| compound | theory | remark | reversible work of separation per unit interface area [J/m²] |
|---|---|---|---|
| bilayer PdSe | ML-r2SCAN+rVV10 | this method failed a lab check | 0.573 |
| ZrSnO homobilayer | ML-r2SCAN+rVV10 | this method failed a lab check | 0.415 |
| Pt$_{2}$SnTe$_{2}$ homobilayer | ML-r2SCAN+rVV10 | this method failed a lab check | 0.557 |
| bilayer ZrCl | ML-r2SCAN+rVV10 | this method failed a lab check | 0.271 |
| TcTe$_{2}$ homobilayer | ML-r2SCAN+rVV10 | this method failed a lab check | 0.329 |
| Al$_{2}$Se$_{5}$ homobilayer | ML-r2SCAN+rVV10 | this method failed a lab check | 0.269 |
| FeGeSe$_{3}$ homobilayer | ML-r2SCAN+rVV10 | this method failed a lab check | 0.283 |
| LuTe$_{3}$ homobilayer | ML-r2SCAN+rVV10 | this method failed a lab check | 0.391 |